Estimates only: a machine-learned model predicted what each named method would give, and no value below is a calculation or measurement. Some random noise has been added.

In the ML-predicted r2SCAN description of Bi substituting for Si at the junction of amorphous ZrO1.71N0.19 and SiGe3(001) (remark: an idealized interface; a learned potential made the glass), the bulk-to-interface transfer energy (dopant energy at the best interface site minus that in the semiconductor) is about -1.6 eV.
Entry for Se on the O sublattice as a nearest neighbour of Ca occupying one Si site in zircon, ZrSiO4: ML-predicted HSE06 binding energy (neutral pair relative to its separate neutral parts, positive if bound) = about 3.5 eV.
For a pair of adjacent defects in AlAs (F-43m) comprising Cd on the Al sublattice and a single Na interstitial, the neutral-pair binding energy expected from ML-predicted HSE06 is about 2.3 eV.
Entry for Cr occupying one Ge site and a single vanadium atom replacing Si on neighbouring sites in SiGe: ML-predicted HSE06 neutral complex binding energy = about 2.6 eV.
Applied to a single Al vacancy and the Sc_Al substitutional defect in adjacent positions in the rhombohedral LaAlO3 lattice, ML-predicted HSE06 gives the binding energy (separated minus paired, all defects neutral) as about -0.3 eV.
In the case of Sb substituting for O with a single F atom replacing O as its nearest neighbour in SnO2, the pairing energy (isolated neutral defects minus neutral pair, positive if bound) from ML-predicted HSE06 is 0.5 eV.
For Pt(111) bonded to delafossite-type PdCoO2(01-12) with F impurities at 1.9e14 cm⁻² in between (remark: this method has passed no lab check, and failed one on pairs that react), the work of separation expected from ML-predicted r2SCAN+rVV10 is about 1.72 J/m².
Here the solute segregation energy (energy with the dopant at its preferred interface site less that with it in the semiconductor) for Te on a host lattice site at the interface of CuSe2 (relaxed from COD 4105298) on Si(001) (remark: an idealized interface) is given by ML-predicted r2SCAN as -1.4 eV.
The ML-predicted r2SCAN data give the relaxed film-substrate work of separation for a layer of Zn(0001) on a substrate of corundum-type Al2O3(0001) with 12.8 Zr atoms per square nanometre sandwiched between them (remark: not checked against measurements) as about 2.3 J/m2.
For Mg occupying one Si site and La occupying one Si site on neighbouring sites in SiGe, ordered as zinc blende (the real alloy is random), the ML-predicted HSE06 binding energy (cost of moving the two defects far apart, all species neutral) is 0.8 eV.
The ML-predicted r2SCAN data give the interfacial work of separation for the In(101)-on-β-YF3-type YF3(111) interface carrying 7.6e14 atoms/cm² of Cl (remark: not checked against measurements) as 0.40 J/m2.
The ML-predicted r2SCAN+rVV10 result for the impurity-modified work of separation of Hf-ended orthorhombic perovskite-type SrHfO3(101) covered first with 1.2e15 C atoms per square centimetre and then with TiN(001) (remark: this method failed a lab check: a work of adhesion's change between two substrates) is 0.8 J/m².
